Predictions of a model fitted to DFT for materials that may not exist (not first-principles results).

We ran ML-r²SCAN on Mg5Zn3 (No. 140) and found that its plasma frequency is 5.62 eV.
When Ca3MgNi4Pt4 (C2/c) is calculated with ML-r²SCAN, the plasma frequency is 2.81 eV.
When Pt3CuBe4 (No. 229) is calculated with ML-r²SCAN, the plasma frequency is 7.09 eV.
We ran ML-r²SCAN on Ag7Pd5 (Pmm2) and found that its plasma frequency is 5.74 eV.
When Hf6IrBi2 (No. 189) is calculated with ML-r²SCAN, the plasma frequency is 3.35 eV.
We ran ML-r²SCAN on Ni12GaGe3 (No. 123) and found that its plasma frequency is 1.87 eV.
We ran ML-r²SCAN, from the Fermi surface on Cu2SiNiAu8 (Cmmm) and found that its average Drude plasma frequency is 5.60 eV.
When Y3Sc4Rh4 (No. 71) is calculated with ML-r²SCAN, the plasma frequency is 2.48 eV.
When Sr4TiRhAu3 (No. 221) is calculated with ML-r²SCAN, the plasma frequency is 3.07 eV.
We ran ML-r²SCAN on Nb2MnFe3 (No. 166) and found that its plasma frequency is 2.63 eV.
When VIrTeO6 (No. 163) is calculated with ML-r²SCAN+U, the plasma frequency is 1.08 eV.
When Ba3In2GaGeAs2 (No. 186) is calculated with ML-r²SCAN, the plasma frequency is 2.36 eV.
When Ta2TiC2 (No. 12) is calculated with ML-r²SCAN, the unscreened plasma frequency ωp from the r²SCAN functional is 3.64 eV.
When Pd2CoCu3 (No. 2) is calculated with ML-r²SCAN, the plasma frequency is 4.82 eV.
When Ba4Au3Bi (I4/mmm) is calculated with ML-r²SCAN, the unscreened plasma frequency ωp from the r²SCAN functional is 2.93 eV.
When Y3Ga5Co3Ru (Immm) is calculated with ML-r²SCAN, the plasma frequency is 2.28 eV.
We ran ML-r²SCAN on Sc2PtGa8 (No. 85) and found that its plasma frequency is 4.82 eV.
When Sc6AgPb (No. 187) is calculated with ML-r²SCAN, the plasma frequency is 1.89 eV.
We ran ML-r²SCAN on AgRh6Ga5 (Immm) and found that its plasma frequency is 4.40 eV.
When Lu5ReWC7 (No. 12) is calculated with ML-r²SCAN, the unscreened plasma frequency ωp from the r²SCAN functional is 2.67 eV.
When Sc2AgC (No. 166) is calculated with ML-r²SCAN, the plasma frequency is 3.16 eV.
We ran ML-r²SCAN on Mn3Pt4Ga (No. 139) and found that its plasma frequency is 3.64 eV.
We ran ML-r²SCAN on KSb2P2Pd2 (No. 107) and found that its plasma frequency is 3.94 eV.
When Cs3Cr2PaPd6 (No. 129) is calculated with ML-r²SCAN, the plasma frequency is 1.95 eV.
When LiCa5Sb2Pd2Rh6 (No. 160) is calculated with ML-r²SCAN, the plasma frequency is 3.13 eV.
When SrYFe6Co4 (No. 2) is calculated with ML-r²SCAN, the plasma frequency is 3.32 eV.
We ran ML-r²SCAN on Ca6AgIrPt16 (R3m) and found that its plasma frequency is 3.41 eV.
We ran ML-r²SCAN on YNiSe (No. 31) and found that its plasma frequency is 2.39 eV.
We ran ML-r²SCAN on CuAuAl (No. 40) and found that its plasma frequency is 7.08 eV.
We ran ML-r²SCAN on Ge3SrRh2O9 (No. 164) and found that its plasma frequency is 1.73 eV.
When Sr6Ag5Ru4O13 (No. 5) is calculated with ML-r²SCAN+U, the plasma frequency is 1.12 eV.
We ran ML-r²SCAN+rVV10 on SrHf2Sb2As3Pd (C2/m) and found that its plasma frequency is 3.27 eV.